Estimated by a model fitted to DFT

surrogate HSE06 gives one I atom in place of a host O atom in the first coordination shell of the Y_Hf substitutional defect in ferroelectric orthorhombic HfO2 (remark: shallow levels aren't counted) a ε(+2/0) above the valence band maximum of 1.22 eV. ML-estimated HSE06 gives O on C's site next to interstitial Na in 4H-SiC (remark: shallow levels aren't counted) a ε(+2/+1) − E_V of 1.36 eV.